Surrogate-model predictions

A nearest-neighbor pair of a beryllium interstitial and a Mn_Zr substitution in Hf0.5Zr0.5O2 in hafnia's polar orthorhombic form, with Hf and Zr in alternate (001) planes was studied in surrogate HSE06, where its reaction energy gain for Mn_Zr(0) + Be_i(+2) → Mn_Zr–Be_i(+2) equals 0.43 eV.
Ag on the In site next to Ti in place of one In atom in bixbyite In2O3 (Ia-3) was studied in ML-predicted HSE06, where its neutral-state association energy equals 2.09 eV.
Within surrogate HSE06, the Sc_Hf-N_i complex in polar orthorhombic HfO2 is found to have an association energy for Sc_Hf(-1) + N_i(+2) → Sc_Hf–N_i(+1) of 0.74 eV.
Within ML-HSE06, substitutional C on the N site adjacent to C substituting for N in β-Si3N4 is found to have an energy lowering upon pairing, C_N(-1) + C_N(0) → C_N–C_N(-1) of 0.3 eV.
Within ML-HSE06, the B_Ge-H_i pair in rutile GeO2 is found to have a binding energy (positive if they attract) (B_Ge(-1) + H_i(+1) → B_Ge–H_i(0)) of 1.15 eV.
Substitutional Be on the Zr sublattice paired with Li in place of one Zr atom in monoclinic ZrO2 was studied in surrogate HSE06, where its energy gain upon Be_Zr(0) + Li_Zr(0) → Be_Zr–Li_Zr(0) equals 1.53 eV.
Within ML-predicted HSE06, substitutional Zr on the La site paired with the H interstitial at nearest-neighbour distance in hexagonal La2O3 (P-3m1) is found to have a fixed-charge binding energy for Zr_La(0) + H_i(-1) → Zr_La–H_i(-1) of 0.24 eV.
The 1NN complex of Mn substituting for Al with the Ga-on-Al substitution in alpha-Al2O3 (R-3c) was studied in estimated HSE06, where its stabilization energy of the pair in Ga_Al(-2) + Mn_Al(-1) → Ga_Al–Mn_Al(-3) equals -0.53 eV.
A pair made of interstitial vanadium and Sn substituting for Si in α-quartz silicon(IV) oxide was studied in surrogate DFT-HSE06, where its pairing energy (neutral defects, positive = bound) equals 1.91 eV.
Within estimated HSE06, S on N's site next to interstitial Cr in BN (F-43m) is found to have a binding energy when E_F lies at the valence band's top of -1.84 eV.
Within estimated HSE06, a complex of the Ge_In substitutional defect and the Zn-on-Ga substitution at nearest-neighbour separation in InGaZnO4 (P2/m) (an ordered alloy) is found to have a reaction energy gain for Ge_In(+1) + Zn_Ga(-1) → Ge_In–Zn_Ga(0) of 0.39 eV.
A Na atom at an interstitial site beside In replacing a Mo atom in bulk 2H-MoS2 was studied in surrogate HSE06, where its reaction energy gain for In_Mo(-1) + Na_i(+1) → In_Mo–Na_i(0) equals 0.48 eV.
Within ML-HSE06, La in place of one Ga atom paired with an extra, interstitial Ga atom in wurtzite GaN is found to have a Fermi-level-dependent binding energy at the conduction band's bottom of 0.52 eV.
Ga on the O site beside Al substituting for Y in bixbyite Y2O3 was studied in surrogate HSE06, where its stabilization energy of the pair in Al_Y(0) + Ga_O(+5) → Al_Y–Ga_O(+5) equals 2.14 eV.
Within surrogate HSE06, one Ni atom in place of a host Si atom next to a single S atom replacing N in sinoite (Si2N2O) is found to have a pair binding energy for a Fermi level at the valence band's top of 1.05 eV.
Within ML-HSE06 hybrid DFT, interstitial Mn next to interstitial vanadium (V, which isn't a vacancy) in 4H-SiC (P63mc) is found to have a binding energy E$_{b}$ ((Mn$_\text{i}$–vanadium$_\text{i}$)$^{••}$ from Mn$_\text{i}^{•}$ + vanadium$_\text{i}^{•}$, positive = bound) of 1.05 eV.